Estimated by a model fitted to DFT

Q: What does surrogate r²SCAN+rVV10 give for P-3m1 SiTe2(0001) on R-3m Bi2Te3(0001) (remark: this method failed a lab check: work of separation)?
A: The W_sep is 0.24 J/m².

Task: estimate the surrogate r²SCAN+rVV10 result for a tetragonal TaAs (103)/wolframite-type InNbO4 (010) junction (remark: this method failed a lab check: work of separation).
Answer: W_sep 0.91 J/m²

Q: What does surrogate r²SCAN+rVV10 give for Fd-3m ZnAl2S4(110) on I4mm BaSrTi2O6(100) [perovskite (110)]?
A: The W_sep is 0.68 J/m².

Q: What does surrogate r²SCAN+rVV10 give for a face-centered cubic Au (100)/tetragonal Ba2CaWO6 (112) junction (remark: this method failed a lab check: work of separation)?
A: The W_sep is 1.08 J/m².

Q: What does surrogate r²SCAN+rVV10 give for a tetragonal Nb4O5 (100)/bct In (001) junction?
A: The W_sep is 2.04 J/m².

Task: estimate the surrogate r²SCAN+rVV10 result for Ba (110) on HfC (110) (remark: this method has passed no lab check, and failed one on pairs that react).
Answer: W_sep 2.29 J/m²

Task: estimate the surrogate r²SCAN+rVV10 result for a cubic Sc3InN (100)/Cu3Au-type NbIr3 (100) junction.
Answer: W_sep 4.64 J/m²

Q: What does surrogate r²SCAN+rVV10 give for P4/mmm MnGa(001) on P-4m2 InGaP2(100) [zincblende (110)] (remark: this method failed a lab check: work of separation)?
A: The W_sep is 2.38 J/m².

Q: What does surrogate r²SCAN+rVV10 give for Immm Rb2PtS2(013) on P-3m1 MgI2(0001)?
A: The W_sep is 0.34 J/m².

Task: estimate the surrogate r²SCAN+rVV10 result for Fd-3m LiZn(100) on P6/mmm VB2(10-12).
Answer: W_sep 3.02 J/m²

Q: What does surrogate r²SCAN+rVV10 give for a tetragonal YB4 (001)/tetragonal BaO2 (110) junction (remark: this method failed a lab check: work of separation)?
A: The W_sep is 2.22 J/m².

Task: estimate the surrogate r²SCAN+rVV10 result for a rhombohedral NiS (11-20)/orthorhombic Cu3Sn (001) junction.
Answer: W_sep 1.38 J/m²

Q: What does surrogate r²SCAN+rVV10 give for a hexagonal Nb2GaC (0001)/cubic TiW (100) [bcc (100)] junction?
A: The W_sep is 4.24 J/m².

Q: What does surrogate r²SCAN+rVV10 give for P4/mmm TiAl(101) on Fm-3m Al(110)?
A: The W_sep is 2.68 J/m².

Task: estimate the surrogate r²SCAN+rVV10 result for Pm-3m SrHg(100) on I4/mcm CuAl2(101).
Answer: W_sep 1.81 J/m²

Task: estimate the surrogate r²SCAN+rVV10 result for K (110) on Ta-terminated ε-TaN-structured TaN (0001) (remark: this method has passed no lab check, and failed one on pairs that react).
Answer: W_sep 1.67 J/m²

Task: estimate the surrogate r²SCAN+rVV10 result for Fm-3m Ca(111) on Pm-3m SrTl(110).
Answer: W_sep 1.1 J/m²

Task: estimate the surrogate r²SCAN+rVV10 result for an orthorhombic ZrPtGe (100)/tetragonal Ta2Ni (101) junction.
Answer: W_sep 3.99 J/m²

Task: estimate the surrogate r²SCAN+rVV10 result for Pnma Cr3C2(001) on I-42d CdSnAs2(100) (remark: this method failed a lab check: work of separation).
Answer: W_sep 2.3 J/m²

Q: What does surrogate r²SCAN+rVV10 give for a hexagonal C (0001)/hexagonal WN (10-10) junction?
A: The W_sep is 0.66 J/m².

Q: What does surrogate r²SCAN+rVV10 give for R-3m Bi4Se3(0001) on Pnma ZrGe(010)?
A: The W_sep is 1.36 J/m².

Task: estimate the surrogate r²SCAN+rVV10 result for an orthorhombic ThS2 (100)/tetragonal SrS2 (112) junction.
Answer: W_sep 0.51 J/m²

Q: What does surrogate r²SCAN+rVV10 give for P63/mmc Ti(0001) on P63/mmc BaAgSb(0001) (remark: this method failed a lab check: work of separation)?
A: The W_sep is 0.77 J/m².

Q: What does surrogate r²SCAN+rVV10 give for a tetragonal MoO2 (100)/NaCl-type TbAs (100) junction?
A: The W_sep is 1.09 J/m².